# Surrogate-model predictions for known or invented materials (not simulated directly)

CaNiAu4 (F-43m) was studied in ML-r²SCAN, where its Drude plasma frequency equals 3.79 eV.
CaCo$_2$B$_2$N (No. 8) was studied in ML-r²SCAN, where its Drude plasma frequency equals 2.10 eV.
Within ML-r²SCAN, ordered Hf$_{0.2}$Zr$_{0.8}$Fe (No. 123) is found to have a Drude plasma frequency of 3.56 eV.
Within ML-r²SCAN, YAlSn (Cmcm) is found to have a Drude plasma frequency of 4.17 eV.